Estimates, from a fitted model

For each compound: ML-estimated ΔH_f [eV/at.]; ML-estimated average volume per atom [Å³ per atom]; ML-estimated melting point T_m [K]; ML-estimated bulk modulus B [gigapascals]
Tm2H3ClO4 | -2.54 11.36 1217 74
GeAg | 0.09 18.53 695 80
Cu0.95Cd0.05O | -0.79 10.59 1347 128
K2SnI6 | -0.97 41.7 668 11.4
Na3RhF6 | -2.55 12.78 1017 43.8
VNaCO (space group P21/m) | -1.26 11.64 1643 101
CuRe2O5 (space group Pnma) | -1.41 10.99 1649 226
K4BiMo2PO12 | -2.18 16.09 1073 37.0
LaSn6 | -0.36 27.6 856 52
bismuth selenochloride (BiSeCl) | -0.67 27.4 804 30.0
CsYSe2 | -2.01 32.1 1715 38.8
Sr5Fe4TeO14 | -2.41 12.39 1763 154
HfC0.8265N0.0435 | -1.11 13.14 3615 232
WGe12 | 0.03 18.74 938 89
TiV2Br9 | -1.21 28.5 679 12.4
Nb5Si2 | -0.48 16.60 2435 188